A fitted model's guesses for real and hypothetical materials

Within ML-HSE, monoclinic LiScSiSn₂Ta₂O₁₃ (P2₁) is found to have a predicted band gap of 5.03 eV.
Within ML-r²SCAN, MgIn2S4 (Fd-3m) is found to have a formation energy from the elements of -1.04 eV per atom.